Surrogate-model predictions

Task: estimate the surrogate HSE06 result for the Hf–Te complex (Hf_Ge–Te_O) in rutile GeO₂ (P4₂/mnm).
Answer: binding energy (positive if they attract) (between neutral defects) -0.03 eV

Q: What does estimated HSE06 give for C on Si's site next to O on Si's site in diamond cubic Si (Fd-3m) (remark: shallow levels aren't counted)?
A: The transition level above valence band (-1/-2) is 1.09 eV.

Q: What does ML-r2SCAN give for Au diffusing interstitially in rhombohedral AlLaO₃ (R3̄c) (rhombohedral, +2 charge state)?
A: The migration barrier is 1.94 eV.

Q: What does surrogate HSE06 give for C on O's site next to Se on O's site in monoclinic ZrO2 (P21/c)?
A: The binding energy (positive if they attract) (C_O(+2) + Se_O(0) → C_O–Se_O(+2)) is 1.25 eV.

Task: estimate the ML-HSE06 result for the Ga–In complex (Ga_Zr–In_Zr) in monoclinic HfO₄Zr (Pc) (alloy with ordered site occupancy) (remark: shallow levels aren't counted).
Answer: transition level above valence band (-2/-4) 5.46 eV

Task: estimate the ML-HSE06 result for K at the Zn position paired with the O self-interstitial in InGaZnO₄ (P2/m) (ordered mixed crystal).
Answer: binding energy (positive if they attract) (Fermi level at mid-gap) 0.28 eV

Q: What does ML-predicted HSE06 give for Fe diffusing interstitially in monoclinic Al₂O₃ (C2/m) (θ-phase, neutral)?
A: The migration barrier is 0.16 eV.

Q: What does ML-predicted HSE06 give for interstitial Cr next to interstitial O in zinc-blende ZnSe (F-43m) (remark: shallow levels aren't counted)?
A: The transition level above valence band (+1/0) is 1.66 eV.

Q: What does ML-predicted HSE06 give for the Bi–S complex (Bi_C–S_C) in 4H-CSi (P6₃mc) (remark: shallow levels aren't counted)?
A: The transition level below conduction band (0/-1) is 0.17 eV.

Q: What does estimated HSE06 give for Zr on Si's site next to interstitial F in HfSiO4 (I41/amd)?
A: The binding energy (positive if they attract) (between neutral defects) is 0.75 eV.

Q: What does estimated HSE06 give for C on Ga's site next to Te on N's site in wurtzite GaN (P63mc)?
A: The binding energy (positive if they attract) (C_Ga(+1) + Te_N(+1) → C_Ga–Te_N(+2)) is 1.06 eV.

Q: What does ML-estimated r2SCAN give for Ge diffusing interstitially in rhombohedral LiO₃Ta (R3c) (rhombohedral, +4 charge state)?
A: The migration barrier is 2.51 eV.

Task: estimate the surrogate HSE06 result for Ni diffusing interstitially in monoclinic Ga₂O₃ (C2/m) (β-phase, +3 charge state).
Answer: migration barrier 0.59 eV

Task: estimate the ML-estimated HSE06 result for a defect pair of a B antisite on the N site and Zn replacing B in h-BN (P6_3/mmc, no. 194).
Answer: binding energy (positive if they attract) (between neutral defects) 2.22 eV

Task: estimate the ML-predicted HSE06 result for the As–Na complex (As_Hf–Na_Hf) in o-HfO₂ (Pca2₁) (remark: shallow levels aren't counted).
Answer: transition level above valence band (+1/0) 0.82 eV

Q: What does ML-HSE06 give for the Hf–Be complex (Hf_Si–Beᵢ) in low quartz (O₂Si)?
A: The binding energy (positive if they attract) (Fermi level at the conduction band's bottom) is 0.63 eV.

Task: estimate the ML-predicted HSE06 result for C on O's site next to Si on Sn's site in rutile SnO2 (P42/mnm) (remark: shallow levels aren't counted).
Answer: transition level above valence band (+6/+4) 1.07 eV

Q: What does ML-estimated HSE06 give for the Ga–Cr complex (Ga_Si–Crᵢ) in zinc blende GeSi (alloy with ordered site occupancy)?
A: The binding energy (positive if they attract) (Ga_Si(-1) + Cr_i(+1) → Ga_Si–Cr_i(0)) is 0.48 eV.

Task: estimate the ML-HSE06 result for the P–Mn complex (P_Si–Mnᵢ) in beta-N₄Si₃ (P6₃/m).
Answer: binding energy (positive if they attract) (P_Si(+1) + Mn_i(+2) → P_Si–Mn_i(+3)) -1.25 eV

Q: What does ML-predicted HSE06 give for the Al–C complex (Al_Zn–C_O) in wurtzite OZn (remark: shallow levels aren't counted)?
A: The transition level above valence band (+1/0) is 1.19 eV.

Q: What does ML-predicted HSE06 give for N on F's site next to Te on F's site in CaF2 (Fm-3m)?
A: The binding energy (positive if they attract) (N_F(+1) + Te_F(+2) → N_F–Te_F(+3)) is 3.05 eV.

Q: What does ML-predicted HSE06 give for the Na–Y complex (Na_Ti–Y_Ti) in rutile O₂Ti?
A: The binding energy (positive if they attract) (Na_Ti(-1) + Y_Ti(-1) → Na_Ti–Y_Ti(-2)) is 0.13 eV.

Q: What does ML-estimated HSE06 give for the Hf–Hf complex (Hf_In–Hf_In) in zinc blende InP?
A: The binding energy (positive if they attract) (Fermi level at mid-gap) is -0.29 eV.

Task: estimate the surrogate HSE06 result for Be on Al's site next to Mo on Al's site in wurtzite AlN (P63mc).
Answer: binding energy (positive if they attract) (between neutral defects) 3.06 eV

Task: estimate the ML-predicted HSE06 result for the Mg–Ta complex (Mg_Ti–Ta_Sr) in antiferrodistortive O₃SrTi.
Answer: binding energy (positive if they attract) (between neutral defects) 5.38 eV

Q: What does ML-HSE06 give for the Ni–Be complex (Ni_In–Beᵢ) in bixbyite In₂O₃?
A: The binding energy (positive if they attract) (Fermi level at mid-gap) is 1.44 eV.

Q: What does ML-HSE06 give for an O vacancy next to vanadium at an interstitial site in cuprite Cu₂O?
A: The binding energy (positive if they attract) (between neutral defects) is 0.57 eV.

Task: estimate the ML-HSE06 result for O on Sb's site next to Te on Sb's site in zinc-blende GaSb (F-43m).
Answer: binding energy (positive if they attract) (O_Sb(-1) + Te_Sb(+1) → O_Sb–Te_Sb(0)) 0.61 eV

Task: estimate the ML-HSE06 result for the N–Sn complex (N_O–Sn_Si) in orthorhombic N₂OSi₂ (Cmc2₁) (remark: shallow levels aren't counted).
Answer: transition level below conduction band (+2/0) 6.16 eV

Q: What does ML-predicted HSE06 give for C on Mg's site next to Re on Mg's site in MgO (Fm-3m)?
A: The binding energy (positive if they attract) (between neutral defects) is 2.04 eV.

Task: estimate the surrogate HSE06 result for Ca on C's site next to a vacancy of C in C (Fd-3m).
Answer: binding energy (positive if they attract) (Ca_C(-2) + v_C(-2) → Ca_C–v_C(-4)) 6.89 eV

Q: What does surrogate HSE06 give for Lu on Mo's site next to Ni on Mo's site in 2H-MoS2 (P63/mmc)?
A: The binding energy (positive if they attract) (Fermi level at the valence band's top) is 0.25 eV.